Values estimated by a neural network for real and hypothetical materials (not simulated directly).

## KBaPtAu2 (P-62m), (11-22) surface
ML-r²SCAN results
surface energy: 0.49 J/m2

## orthorhombic Ni22Ga2Sc3GeN2(010) surface (Pmmn)
ML-RPBE results
adsorption energy of O by RPBE: -0.66 eV